melt-quenched amorphous W₀.₇₆Ta₀.₀₇B₀.₁₇
functional: ML-r2SCAN meta-GGA
remark: a learned potential made the glass; the modulus is about 15% above a fully relaxed glass's
modulus of elasticity in tension: 248 GPa

amorphous In60Zn23Ga17 oxide
functional: ML-r2SCAN+rVV10
remark: a learned potential made the glass
energy of formation from the elements: -1.77 eV per atom

ZnInAlS4 (P21/m), (30-1) surface
functional: ML-r2SCAN+rVV10
ionization potential: 6.55 eV

HoCr8Ir3WAu (P3m1)
functional: ML-r2SCAN meta-GGA
G: 85 GPa